an ML model of a learned potential predicts that amorphous Al0.42Ta0.27Si0.17Y0.14O1.855 has a mass density (ρ) of 4.67 g cm⁻³.
an ML model of a learned potential gives amorphous Sb0.48Te0.12Se0.4 a mass density (ρ) of 5.52 g cm⁻³.
an ML model of a learned potential predicts that amorphous Mg56As44 oxide has a mass density (ρ) of 3.49 g cm⁻³.
an ML model of a learned potential predicts that amorphous Ge0.08Si0.2S0.72 has a mass density (ρ) of 1.80 g cm⁻³.
an ML model of a learned potential gives amorphous Ga0.06As0.56Se0.38 a mass density (ρ) of 4.46 g cm⁻³.
an ML model of a learned potential predicts that amorphous Sb33Te67 has a mass density (ρ) of 6.09 g cm⁻³.
an ML model of a learned potential predicts that amorphous SiSrTaOxNy (Si:Sr:Ta = 45:34:21, O:N = 63:37) has a mass density (ρ) of 4.65 g cm⁻³.
an ML model of a learned potential predicts that amorphous Y27As26Mg25Al22 oxide has a mass density (ρ) of 3.98 g cm⁻³.
an ML model of a learned potential gives amorphous Ge0.06Sb0.27Te0.6S0.07 a mass density (ρ) of 5.74 g cm⁻³.
an ML model of a learned potential predicts that amorphous SiAlYTiOxNy (Si:Al:Y:Ti = 62:25:9:4, O:N = 72:28) has a mass density (ρ) of 2.94 g cm⁻³.
an ML model of a learned potential gives amorphous Si0.86Mg0.09Y0.05O1.885 a mass density (ρ) of 2.36 g cm⁻³.
an ML model of a learned potential predicts that amorphous Si83La17 oxide has a mass density (ρ) of 2.89 g cm⁻³.
an ML model of a learned potential predicts that amorphous Ga0.17Ge0.3S0.53 has a mass density (ρ) of 3.49 g cm⁻³.
an ML model of a learned potential gives amorphous As12Se88 a mass density (ρ) of 4.11 g cm⁻³.
an ML model of a learned potential predicts that amorphous Ga0.45Ge0.07As0.19Sb0.29 has a mass density (ρ) of 5.17 g cm⁻³.
an ML model of a learned potential predicts that amorphous As11S5Se48Te36 has a mass density (ρ) of 4.79 g cm⁻³.